# Approximate values from a learned model (not calculations)

[ML-r2SCAN+rVV10] cubic TaC(100)/Cu3Au-type VIr3(100) stack (remark: this method failed a lab check): separation work = 3.9 J m⁻²
[ML-HSE06 + SOC] InGaAs (In content 37.5%)–AlGaAs (Al content 25%) heterointerface (substrate: GaAs0.9375Sb0.0625(001)) (remark: this method failed a lab check): valence band offset Ev(In0.375Ga0.625As) − Ev(Al0.25Ga0.75As) = 0.3 eV
[ML-r2SCAN+rVV10] Cd4As5Rh3Se4 in P42nm: shear modulus of elasticity = 34 GPa
[ML-r2SCAN] Mn2Pd3 in R-3m: bulk modulus B = 144 GPa
[ML-r2SCAN with HSE06's shift] amorphous silicon calcium oxynitride (Si0.63Ca0.37O0.902N0.486) (remark: a learned potential made the glass; this method failed a lab check): estimated Tauc band gap = 5.2 eV
[ML-r2SCAN+U] Li5NiF8 in Cmmm (remark: without LO-TO splitting): highest Γ-point phonon frequency = 614 cm-1
[ML-HSE06] FeGa2I3O12 in Cmm2: estimated band gap = 3.6 eV
[ML-r2SCAN+U] Ca3MgSn2Ru2O12 in Cmm2: bulk modulus B = 165 GPa
[ML-r2SCAN] Zr2Hg(0001) slab in P63/mmc: work function φ = 3.5 eV
[ML-r2SCAN] Sr4Ti4Ga4Co5Ir5 in I4mm: shear modulus of elasticity = 42 GPa
[ML-r2SCAN] Al5As3S4 in P3m1: ion-clamped dielectric constant = 6.1
[ML-r2SCAN+rVV10] Al3Sc(111) bonded to LiTaO3(11−20) (lithium niobate type) (remark: this method failed a lab check): ideal work of separation (W_sep) = 1.5 J m⁻²
[ML-r2SCAN+rVV10] ZnScGaS4 in I-4 (remark: without LO-TO splitting): highest Γ-point phonon frequency = 382 cm-1
[an ML model of a dielectric-dependent hybrid + SOC] SrTiO3–BiAl0.5Ga0.5O3 heterointerface (substrate: AgNbO3(001)) (remark: this method failed a lab check): valence band offset Ev(SrTiO3) − Ev(BiAl0.5Ga0.5O3) = -0.5 eV
[ML-r2SCAN] LaYO3 in C2, T/K = 300: lattice thermal conductivity without isotope scattering = 6 W/m-K
[an ML model of a dielectric-dependent hybrid + SOC] β-(Al0.25Ga0.75)2O3–β-(Al0.625Ga0.375)2O3 heterointerface (substrate: β-AlGaO3(−201)) (remark: this method failed a lab check): valence band offset Ev(β-Al0.5Ga1.5O3) − Ev(β-Al1.25Ga0.75O3) = 0.3 eV
[ML-HSE06 + SOC] InAsP (P content 62.5%)–AlSb heterointerface (substrate: In0.5Al0.5As(001)) (remark: this method failed a lab check): conduction band offset Ec(AlSb) − Ec(InAs0.375P0.625) = 0.7 eV
[ML-r2SCAN] amorphous SiO2/HfO2 stack with an oxide layer whose cations are 75% zirconium and 25% tin (remark: a learned potential made the glass; this method failed a lab check; the HfO2 is largely crystalline): Vt shift = -0.14 V
[ML-r2SCAN+rVV10] Pb(111) bonded to TaN-terminated TaN(10−11) (tungsten carbide structure) (remark: this method failed a lab check): ideal work of separation (W_sep) = 1.5 J m⁻²
[ML-r2SCAN] amorphous Zn45Sn32In23 oxide (remark: a learned potential made the glass): static relative permittivity = 15
[ML-r2SCAN+rVV10] Pb(111) on InTaO4(010) (wolframite structure) (remark: this method failed a lab check): ideal work of separation (W_sep) = 0.7 J m⁻²
[ML-r2SCAN] Sr3OsO7 in P4/mbm: electron band mass = 1.6 m_e
[ML-r2SCAN] Y2Ho7ScCd7Te7 in P63mc, (10-10) surface: surface energy γ = 0.8 J m⁻²
[ML-r2SCAN] CsTe2LiGe3Si(001) slab in Pnma: valence band maximum below the vacuum level = 3.6 eV
[ML-r2SCAN+rVV10 with HSE06 band edges] monolayer HfS2/Td-WTe2 (remark: this method failed a lab check): n-type SBH = 0.2 eV
[ML-HSE06 + SOC] Al0.0625Ga0.9375As0.5625Sb0.4375–GaAsSb (Sb content 18.75%) heterointerface (substrate: AlAs0.625P0.375(001)) (remark: this method failed a lab check): valence band offset Ev(Al0.0625Ga0.9375As0.5625Sb0.4375) − Ev(GaAs0.8125Sb0.1875) = 0.3 eV
[ML-r2SCAN+rVV10] amorphous magnesium gallium oxynitride (Mg0.83Ga0.17O0.434N0.434) (remark: a learned potential made the glass): formation energy per atom = -1.6 eV/atom
[ML-r2SCAN+rVV10] Pm-3m SrTiO3(100) on C2/c Bi2Ti4O11(201) (remark: this method failed a lab check): separation work = 1.3 J m⁻²
[ML-r2SCAN+rVV10] LiCd2InSe4 in I-42m: estimated band gap = 1.6 eV
[ML-r2SCAN+rVV10] amorphous Se0.39As0.29Sb0.22Si0.1 (remark: a learned potential made the glass): dens. = 4.6 g/cm^3
[ML-r2SCAN] MgGeAsP in Pna21: static dielectric constant = 11
[ML-HSE06 + SOC] SiGe (Ge content 34.375%)–SiGe (Ge content 50%) heterointerface (substrate: Si0.75Ge0.25(001)) (remark: this method failed a lab check): valence band offset Ev(Si0.65625Ge0.34375) − Ev(Si0.5Ge0.5) = -0.2 eV